Estimates, from a fitted model

# ML-estimated out-of-plane lattice constant [angstroms]
Al₃Ba₁₇Cl₇ [P4₂/ncm, no. 138]: 14.3
LaPd9Si4 [I4/mcm]: 8.0
HfAu₀.₁₉Al₁.₈₁ [P6₃/mmc, no. 194]: 11.2
Ho2.94Nd0.06Mg0.5SiS7 [P63]: 5.9
Au₂BeF₈ [P4/mcc, no. 124]: 9.8
BKO₄Si [I-4, no. 82]: 8.7
FeMnP₀.₈₅Si₀.₁₅ [P-62m, no. 189]: 4.15
Na3SbBr6 [P-31c]: 15.3
Hf₀.₅Zr₀.₅SiO₄ [I4₁/amd, no. 141]: 6.1
Er₂K₁₂P₇ [P-6, no. 174]: 9.9
Be₂F₇K₂Na [P-42₁m, no. 113]: 7.2
AsHfS [I4/mmm, no. 139]: 8.2
Sc1.9Ag0.1Sb8Rh [P4/mmm]: 10.1
La₀.₄₈Pb₀.₅₂MnO₃ [R-3c, no. 167]: 12.5
Y2Ga3Ge [R-3m]: 8.8
CuMoO₆Te [P-31c, no. 163]: 10.1